Machine-learning estimates, not calculations

| crystal | method | remark | W_sep [J/m2] |
|---|---|---|---|
| body-centered cubic Na(110) on a trigonal MgBe2N2(0001) substrate | ML-estimated r2SCAN+rVV10 | this method failed a lab check: work of separation | 0.28 |